Estimates, from a fitted model

For each compound: ML-estimated band gap [eV]; ML-estimated thermal conductivity [W m⁻¹ K⁻¹]
KScTe2 is 1.7, 1.91
Ca3Gd6BeNi3O16 is 3.2, 2.27
Ba2CO4 is 5.5, 2.08
CdHgS2 is 1.6, 2.05
Na4In4Si19 is 0.8, 7.9
Na0.2Tl0.8VO2 is 1.1, 2.10
PrP1.5Nb3.5O14 is 3.6, 1.64
KAu3F10 is 2.9, 1.00
Ge0.31Sn0.69S is 1.3, 0.95
K4Li2TiSi5O15 is 4.6, 1.89
FeCd3(OCl2)2 is 2.9, 1.56
BaCaSeF is 2.8, 10.1
Cd0.73Ga0.1P0.27Se0.9 is 1.7, 1.09
BAs0.1P0.9 (F-43m, No. 216) is 2.1, 166
Li0.12Zn0.5Ge1.88Ga0.5N3 is 3.1, 13.6
Cu0.9Co0.1CSNI0.01 is 3.3, 2.27
Cs2HoRb2.95K0.05Te4 is 2.6, 0.54
Bi0.98As0.02RhSe is 0.38, 3.43
Ca3Si0.4Ge0.6O is 0.8, 1.39
Li2Te0.8Se0.2S3 is 2.0, 1.28
TeMg2S is 3.6, 4.59
In3Ni5O9F is 3.0, 5.8
Na3SiSe is 1.5, 1.10
CsLaTe2 is 2.6, 1.22